Estimated by a model fitted to DFT

Within ML-predicted HSE, Be on C's site next to Bi on C's site in 4H-SiC (space group P63mc) (remark: shallow levels aren't counted) is found to have a transition level above valence band (0/-1) of 1.49 eV.
The complex formed by a substitutional La impurity at the B site and a substitutional Be impurity at the B site in hexagonal BN was studied in estimated HSE (remark: shallow levels aren't counted), where its transition level above valence band (+1/0) equals 1.25 eV.
Within estimated HSE, the complex formed by a substitutional Hf impurity at the Ga site and a substitutional Fe impurity at the Ga site in wurtzite GaN (remark: shallow levels aren't counted) is found to have a transition level above valence band (+1/0) of 2.14 eV.
Within estimated HSE, B on Hf's site next to interstitial H in HfO2 (space group Pca21) (remark: shallow levels aren't counted) is found to have a transition level above valence band (0/-2) of 4.24 eV.
The complex formed by O in an interstitial position and a substitutional Mo impurity at the Ca site in α-CaF2 was studied in surrogate HSE (remark: shallow levels aren't counted), where its transition level above valence band (0/-1) equals 5.74 eV.
Within ML-estimated HSE, the complex formed by N in an interstitial position and Cu in an interstitial position in Si-I (remark: shallow levels aren't counted) is found to have a transition level above valence band (+1/0) of 0.14 eV.
The complex formed by C in an interstitial position and a substitutional Be impurity at the Zr site in monoclinic ZrO2 (space group P21/c, monoclinic) was studied in estimated HSE (remark: shallow levels aren't counted), where its transition level above valence band (+2/0) equals 3.23 eV.
Within ML-HSE, the complex formed by C in an interstitial position and a substitutional La impurity at the Hf site in ordered Hf0.5Zr0.5O2 (space group Pc, monoclinic) (alloy with ordered site occupancy) (remark: shallow levels aren't counted) is found to have a transition level above valence band (0/-1) of 3.2 eV.
As on O's site next to Zr on In's site in bixbyite In2O3 (space group Ia-3) was studied in ML-estimated HSE (remark: shallow levels aren't counted), where its transition level above valence band (+2/0) equals 1.63 eV.
Within estimated HSE, the complex formed by H in an interstitial position and a substitutional S impurity at the O site in zircon-type ZrSiO4 (remark: shallow levels aren't counted) is found to have a transition level above valence band (+1/-1) of 4.74 eV.
The complex formed by the Al vacancy and a substitutional Ca impurity at the Al site in zinc-blende AlAs was studied in estimated HSE (remark: shallow levels aren't counted), where its transition level above valence band (-2/-3) equals 1.44 eV.
Within ML-estimated HSE, the complex formed by a substitutional Y impurity at the Sn site and a substitutional Ag impurity at the Sn site in rutile SnO2 (remark: shallow levels aren't counted) is found to have a transition level above valence band (+1/0) of 0.41 eV.
The complex formed by a substitutional Nb impurity at the Si site and a substitutional Mg impurity at the Si site in low quartz (SiO2) was studied in ML-estimated HSE (remark: shallow levels aren't counted), where its transition level above valence band (0/-1) equals 2.35 eV.
The complex formed by a substitutional Se impurity at the O site and a substitutional Mo impurity at the Ga site in beta-Ga2O3 was studied in ML-estimated HSE (remark: shallow levels aren't counted), where its transition level above valence band (+1/0) equals 3.08 eV.
The complex formed by a substitutional Se impurity at the O site and a substitutional P impurity at the O site in rhombohedral LaAlO3 (space group R-3c, rhombohedral) was studied in estimated HSE (remark: shallow levels aren't counted), where its transition level above valence band (+5/+3) equals 1.41 eV.
A vacancy of In next to interstitial Li in zinc-blende InP (space group F-43m) was studied in ML-predicted HSE (remark: shallow levels aren't counted), where its transition level above valence band (0/-1) equals 0.28 eV.